Estimated by a model fitted to DFT

| formula | functional | remark | work of separation [J/m²] |
|---|---|---|---|
| Pm-3m PdCu3(100) on Fm-3m AgCl(100) | surrogate r²SCAN+rVV10 | this method failed a lab check: work of separation | 1.4 |
| TaN (10-10) (P-6m2) on a Hf3Ge (100) (P4_2/n) substrate | surrogate r²SCAN+rVV10 | - | 3.49 |
| AlB2 (0001) (P6/mmm) on a Nd2O2Se (0001) (P-3m1) substrate | surrogate r²SCAN+rVV10 | this method failed a lab check: work of separation | 1.26 |
| BaAg5 (0001) (P6/mmm) on a Na2Te (111) (Fm-3m) substrate | surrogate r²SCAN+rVV10 | this method failed a lab check: work of separation | 0.49 |
| In (101) (I4/mmm) on a HoHg (111) (Pm-3m) substrate | surrogate r²SCAN+rVV10 | - | 2.04 |
| Ti5Se4 (110) (I4/m) on a PtS (101) (P4_2/mmc) substrate | surrogate r²SCAN+rVV10 | this method failed a lab check: work of separation | 1.47 |
| ScAlO3 (110) (Pnma) on a TeO3 (10-11) (R-3c) substrate | surrogate r²SCAN+rVV10 | - | 2.65 |
| W2B (101) (I4/mcm) on an Y2C (0001) (R-3m) substrate | surrogate r²SCAN+rVV10 | - | 3.05 |
| Ta2GaC (0001) (P6_3/mmc) on a TiAl3 (112) (I4/mmm) substrate | surrogate r²SCAN+rVV10 | - | 4.25 |
| Ti (0001) on rock salt-structured ZrC (110) | surrogate r²SCAN+rVV10 | this method has passed no lab check, and failed one on pairs that react | 4.89 |
| P4/mmm MnIr(101) on P63/mmc SrAgP(10-10) | surrogate r²SCAN+rVV10 | this method failed a lab check: work of separation | 1.83 |
| P63/mmc Ti(10-10) on P-3m1 Pr2O3(0001) | surrogate r²SCAN+rVV10 | this method failed a lab check: work of separation | 2.17 |